| Crystal | Space group | System | Method | Defect formation enthalpy ΔHf [eV] |
|---|---|---|---|---|
| Mg4Be3ZnCrO11 | P-421m | v_O^0 defect, O-rich | ML-DFT (r2SCAN) | 2.63 |